Rough figures, taken from calculations and perturbed at random

[approximate HSE] ordered Hf0.5Zr0.5O2 (Pc, monoclinic), N substituting for O next to Si substituting for Hf, compositionally ordered alloy: binding energy (positive if they attract) (between neutral defects) = 0.5 eV
[approximate HSE] m-zirconium(IV) oxide, Hf substituting for Zr next to a F interstitial (remark: Hf_Zr–F_i(+1) can rearrange into a lower defect; Hf_Zr–F_i can rearrange into a lower defect; F_i(+1) can rearrange into a lower defect; F_i can rearrange into a lower defect): binding energy (positive if they attract) (Fermi level at the host's own trapped hole's level) = 0.06 eV